Machine-learning estimates for known or invented materials

Calculations on Sc2Te2S (R-3m) with ML-r2SCAN shifted to the HSE06 gap yield a refractive index at 589 nm for light polarized along c of 3.60.
With ML-DFT-r2SCAN, we obtain for GdB2O4(OH) (P21, monoclinic) a polaronic electron mass of 14.0 m₀.
With ML-r2SCAN+rVV10, we obtain for Ac4HfBiTe2 (P2/m, monoclinic) a dip reflectance of 29.5 %.
With ML-r2SCAN+rVV10, we obtain for Ir13H12AsN3O4 (Cc, monoclinic) a mass per unit volume of 13.3 g/cm³.